Output of a DFT surrogate for real and hypothetical materials:

Formula; Symmetry; System; Theory; Remark; Result
tetragonal Ag2BeS4Si; No. 82; P-on-Si substitution, in the growth limit that most favours this defect; ML-r2SCAN with HSE06 band edges; further charges may be stable; formation energy with Fermi level in mid gap 1.02 eV
tetragonal BeGeN2; No. 122; F interstitial; an ML model of the study of a defect (r2SCAN, against HSE06's band edges); further charges may be stable; defect's formation energy in mid-gap, under the growth that favours it 6.34 eV
MgNi7O8; Cm; O vacancy; an ML model of the study of a defect (r2SCAN, against HSE06's band edges); further charges may be stable; defect's formation energy in mid-gap, under the growth that favours it 2.05 eV
MgZnSi2As4; I-4; Al on Zn's site; an ML model of the study of a defect (r2SCAN, against HSE06's band edges, with one trapped carrier's self-interaction removed); further charges may be stable; defect's formation energy in mid-gap, under the growth that favours it 0.26 eV
MgZnS2; Pmc21; interstitial Na, in the growth that favours it most; ML-r2SCAN with HSE06 band edges; further charges may be stable; formation energy with Fermi level in mid gap 0.57 eV
Al2GeTe; I-42d; Si on Al's site; an ML model of the study of a defect (r2SCAN, against HSE06's band edges, with one trapped carrier's self-interaction removed); further charges may be stable; defect's formation energy in mid-gap, under the growth that favours it 1.25 eV
cubic BiRhSe; No. 198; F-on-Se substitution, in the growth limit that most favours this defect; ML-r2SCAN with HSE06 band edges; further charges may be stable; formation energy with Fermi level in mid gap 1.32 eV
cubic O4SZn; No. 216; Li interstitial; an ML model of the study of a defect (r2SCAN, against HSE06's band edges); further charges may be stable; defect's formation energy in mid-gap, under the growth that favours it 0.37 eV
tetragonal CaN2Si; No. 122; native N interstitial, in the growth limit that most favours this defect; ML-r2SCAN with HSE06 band edges; further charges may be stable; formation energy with Fermi level in mid gap 3.71 eV
MgTa2O6; P42/mnm; O vacancy, in the growth that favours it most; ML-r2SCAN with HSE06 band edges; further charges may be stable; formation energy with Fermi level in mid gap -0.74 eV
monoclinic HgMg2Se3; No. 9; Li-on-Hg substitution, in the growth limit that most favours this defect; ML-r2SCAN+rVV10 with HSE06 band edges; further charges may be stable; formation energy with Fermi level in mid gap 0.36 eV
Li2ThScCuTe5; P-3; Cu on Sc's site, in the growth that favours it most; ML-r2SCAN+rVV10 with HSE06 band edges; further charges may be stable; formation energy with Fermi level in mid gap 0.91 eV